At the ML-HSE06 + spin-orbit coupling level, the HgMgTe (12.5% Hg)/CdMgTe (12.5% Cd) heterojunction, (001) orientation, at the in-plane lattice constant of CdTe (remark: this method failed a lab check) shows a hole barrier from the first layer into the second of 0.08 eV. At the ML-hybrid DFT (HSE06) level, AuSr₂LiP₂ (space group P6̄m2) shows a predicted band gap of 0.66 eV.